amorphous SiO2/HfO2 with an oxide layer of 50% Li and 50% Sr
functional: ML-r2SCAN
remark: a learned potential made the glass; this method failed a lab check; the HfO2 is largely crystalline
threshold-voltage change (ΔV<sub>TH</sub>): -1.05 V

SbP<sub>2</sub>S<sub>7</sub> (P2<sub>1</sub>)
functional: ML-r2SCAN
electron effective mass m*: 2.1 m0

TiGa<sub>4</sub>Se<sub>8</sub>(001) surface (Pm), from the bulk band edges
functional: ML-HSE06
ionization potential: 6.0 eV

ScTi2Mn (P63/mmc)
functional: ML-r2SCAN
estimated electronic band gap: 0.0 eV